# Neural-network predictions for real and hypothetical materials (not simulated directly)

We ran an ML model of the study of adsorption in HSE06+D4 (starting from r2SCAN's structures) on the (100) facet of La3SbO7 (space group Cmcm) and found that its H* adsorption energy ΔE_ads (hybrid DFT, HSE06+D4) is -0.03 eV.